* SrCu$_6$O$_8$ (Fm$\bar{3}$m, cubic), (110) face: ML-r2SCAN workfunction 5.01 eV
* Ti$_5$Ag (P$\bar{6}$m2, hexagonal): ML-r2SCAN K$_0$ 114 GPa